Estimates from a network trained on simulations for materials that may not exist (not first-principles results)

Crystal & Symmetry & Method & Remark & Result \\
\hline
Sr$_{2}$Ca$_{4}$Ta$_{6}$O$_{21}$ & Pmmn, orthorhombic & ML-DFT (r2SCAN) & without LO-TO splitting & highest Γ-point phonon frequency 902 cm-1 \\
β-In0.25Ga1.75O3/β-Al1.5Ga0.5O3 on β-Ga2O3(010) & - & an ML model of a dielectric-dependent hybrid + SOC & this method failed a lab check & valence band step from β-Al$_{1.5}$Ga$_{0.5}$O$_{3}$ to β-In$_{0.25}$Ga$_{1.75}$O$_{3}$ 0.1 eV \\
Zn$_{4}$GeSb$_{4}$ & P$\bar{4}$3m, cubic & ML-DFT (r2SCAN) & - & ω$_{p}$ 1.6 eV \\
amorphous Si$_{25.6}$La$_{7.6}$Zr$_{1.4}$O$_{65.4}$ & - & ML-DFT (r2SCAN) & a learned potential made the glass & DC dielectric constant 8 \\